Surrogate-model predictions

HfO2 (space group Pca21), Fe_i interstitial paired with a H_i interstitial
functional: ML-HSE06
pair binding energy for a Fermi level at mid-gap: -0.12 eV

4H-SiC (space group P63mc), first-neighbour pair formed by an extra Ni atom between lattice sites and Si occupying one C site
functional: surrogate HSE06
remark: shallow levels aren't counted
E(+2/+1) − E_VBM: 0.65 eV

monoclinic ZrO2 (space group P21/c), La substituting for Zr immediately neighbouring Cl at an interstitial site
functional: ML-estimated HSE06
binding energy associated with La_Zr(+1) + Cl_i(+2) → La_Zr–Cl_i(+3): 0.75 eV